Surrogate-model predictions

## bixbyite In2O3 (space group Ia-3), F on O's site next to Ga on O's site
estimated DFT-HSE06 results
binding energy (positive if they attract) (F_O(+1) + Ga_O(-1) → F_O–Ga_O(0)): 0.75 eV

## InGaZnO$_{4}$ (IGZO) (space group P2/m), complex of substitutional fluorine on the oxygen site and substitutional zirconium on the gallium site, long-range-ordered alloy
surrogate DFT-HSE06 results
binding energy (positive if they attract) (F_O(+1) + Zr_Ga(+1) → F_O–Zr_Ga(+2)): -0.3 eV

## α-quartz silica, complex of substitutional tellurium on the oxygen site and the sodium interstitial
ML-estimated DFT-HSE06 results
binding energy (positive if they attract) (between neutral defects): 1.36 eV

## β-gallium oxide, complex of substitutional copper on the gallium site and the potassium interstitial
ML-DFT-HSE06 results
binding energy (positive if they attract) (Cu_Ga(-2) + K_i(+1) → Cu_Ga–K_i(-1)): 1.4 eV

## wurtzite BeO (space group P63mc), Fe on Be's site next to interstitial Li
estimated DFT-HSE06 results
binding energy (positive if they attract) (Fe_Be(-2) + Li_i(-1) → Fe_Be–Li_i(-3)): 0.47 eV

## m-hafnium oxide, complex of substitutional boron on the hafnium site and substitutional carbon on the hafnium site
ML-predicted DFT-HSE06 results
binding energy (positive if they attract) (between neutral defects): 1.34 eV

## α-quartz GeO2 (space group P3121), Mg on Ge's site next to Sc on Ge's site
ML-estimated DFT-HSE06 results
binding energy (positive if they attract) (Fermi level at the host's own trapped hole's level): 0.99 eV

## tetragonal strontium titanate, complex of substitutional phosphorus on the titanium site and substitutional silicon on the strontium site
ML-predicted DFT-HSE06 results
binding energy (positive if they attract) (P_Ti(0) + Si_Sr(0) → P_Ti–Si_Sr(0)): 0.38 eV

## monoclinic zirconia, complex of substitutional gallium on the zirconium site and substitutional sodium on the zirconium site
ML-estimated DFT-HSE06 results
binding energy (positive if they attract) (Fermi level at mid-gap): -0.18 eV

## ordered Hf$_{0.5}$Zr$_{0.5}$O$_{2}$ (space group Pc), complex of substitutional strontium on the hafnium site and a vacant zirconium site, long-range-ordered alloy
estimated DFT-HSE06 results
binding energy (positive if they attract) (Sr_Hf(0) + v_Zr(0) → Sr_Hf–v_Zr(0)): 1.81 eV

## sapphire (alumina), complex of substitutional zirconium on the aluminum site and the potassium interstitial
surrogate DFT-HSE06 results
binding energy (positive if they attract) (between neutral defects): 1.88 eV

## c-silicon, complex of a substitutional platinum impurity and the iron interstitial
ML-predicted DFT-HSE06 results
binding energy (positive if they attract) (between neutral defects): 0.99 eV

## wurtzite ZnO (space group P63mc), B on Zn's site next to Sn on Zn's site
surrogate DFT-HSE06 results
binding energy (positive if they attract) (B_Zn(+1) + Sn_Zn(+1) + e⁻ → B_Zn–Sn_Zn(+1)): 0.43 eV

## MgO (space group Fm-3m), As on O's site next to C on Mg's site
ML-estimated DFT-HSE06 results
binding energy (positive if they attract) (Fermi level at the valence band's top): 0.67 eV

## hexagonal gallium nitride, complex of substitutional chlorine on the nitrogen site and the hydrogen interstitial
ML-predicted DFT-HSE06 results
binding energy (positive if they attract) (Fermi level at the valence band's top): -0.79 eV

## 4H-silicon carbide (space group P6$_{3}$mc), complex of substitutional chlorine on the carbon site and substitutional nitrogen on the carbon site
ML-predicted DFT-HSE06 results
binding energy (positive if they attract) (Cl_C(-1) + N_C(+1) → Cl_C–N_C(0)): 0.79 eV

## diamond-cubic germanium, complex of a substitutional phosphorus impurity and the sodium interstitial
ML-DFT-HSE06 results
binding energy (positive if they attract) (P_Ge(+1) + Na_i(+1) → P_Ge–Na_i(+2)): -0.36 eV

## hafnon (hafnium silicate), complex of substitutional fluorine on the oxygen site and substitutional strontium on the silicon site
surrogate DFT-HSE06 results
binding energy (positive if they attract) (F_O(+1) + Sr_Si(+2) → F_O–Sr_Si(+3)): 0.63 eV

## wurtzite aluminum nitride, complex of substitutional boron on the aluminum site and substitutional manganese on the aluminum site
surrogate DFT-HSE06 results
binding energy (positive if they attract) (B_Al(0) + Mn_Al(-1) → B_Al–Mn_Al(-1)): 0.2 eV

## hexagonal lanthanum oxide, complex of substitutional chlorine on the oxygen site and substitutional phosphorus on the oxygen site
ML-estimated DFT-HSE06 results
binding energy (positive if they attract) (Cl_O(+1) + P_O(+5) → Cl_O–P_O(+6)): -0.08 eV

## zinc-blende aluminum arsenide (space group F$\bar{4}$3m), complex of substitutional gallium on the aluminum site and substitutional tungsten on the aluminum site
estimated DFT-HSE06 results
binding energy (positive if they attract) (Ga_Al(0) + W_Al(-1) → Ga_Al–W_Al(-1)): 0.03 eV

## ZnTe (space group F-43m), Si on Zn's site next to Si on Zn's site
ML-estimated DFT-HSE06 results
binding energy (positive if they attract) (Si_Zn(+2) + Si_Zn(+2) → Si_Zn–Si_Zn(+4)): -1.18 eV

## tungstenite (tungsten disulfide) (space group P6$_{3}$/mmc), complex of substitutional beryllium on the tungsten site and substitutional copper on the tungsten site
surrogate DFT-HSE06 results
binding energy (positive if they attract) (Be_W(0) + Cu_W(0) → Be_W–Cu_W(0)): 0.91 eV

## β-silicon nitride (space group P6$_{3}$/m), complex of substitutional oxygen on the nitrogen site and substitutional zinc on the silicon site
ML-estimated DFT-HSE06 results
binding energy (positive if they attract) (O_N(+1) + Zn_Si(-2) → O_N–Zn_Si(-1)): 2.38 eV

## cubic boron arsenide, complex of the chlorine interstitial and the hydrogen interstitial
surrogate DFT-HSE06 results
binding energy (positive if they attract) (Cl_i(0) + H_i(-1) → Cl_i–H_i(-1)): 0.93 eV

## zinc-blende InP (space group F-43m), Mo on In's site next to N on P's site
ML-predicted DFT-HSE06 results
binding energy (positive if they attract) (Mo_In(+2) + N_P(0) → Mo_In–N_P(+2)): 0.09 eV

## zinc-blende gallium arsenide, complex of substitutional hafnium on the gallium site and the manganese interstitial
surrogate DFT-HSE06 results
binding energy (positive if they attract) (Hf_Ga(+1) + Mn_i(0) + e⁻ → Hf_Ga–Mn_i(0)): 0.29 eV

## C (space group Fd-3m), Mg on C's site next to interstitial Cu
ML-estimated DFT-HSE06 results
binding energy (positive if they attract) (Mg_C(0) + Cu_i(+1) → Mg_C–Cu_i(+1)): 2.8 eV

## zinc-blende Si$_{0.5}$Ge$_{0.5}$, complex of substitutional arsenic on the silicon site and substitutional magnesium on the silicon site, long-range-ordered alloy
ML-DFT-HSE06 results
binding energy (positive if they attract) (between neutral defects): 1.35 eV

## 2H-tungsten diselenide, complex of substitutional boron on the tungsten site and substitutional zirconium on the tungsten site
ML-estimated DFT-HSE06 results
binding energy (positive if they attract) (between neutral defects): 0.71 eV

## 2H-molybdenum disulfide (space group P6$_{3}$/mmc), complex of substitutional hafnium on the molybdenum site and substitutional niobium on the molybdenum site
ML-DFT-HSE06 results
binding energy (positive if they attract) (Hf_Mo(-1) + Nb_Mo(-1) → Hf_Mo–Nb_Mo(-2)): -0.45 eV

## rutile titanium dioxide, complex of substitutional tungsten on the titanium site and substitutional tungsten on the titanium site
ML-predicted DFT-HSE06 results
binding energy (positive if they attract) (W_Ti(0) + W_Ti(0) → W_Ti–W_Ti(0)): 0.18 eV